Compound & Method & Remark & Predicted Tauc gap energy E$_{T}$ [eV] \\
\hline
amorphous Zn43Sn28Ge21W8 oxide & ML-r²SCAN with HSE06's shift & a learned potential made the glass; this method failed a lab check & 3.16 \\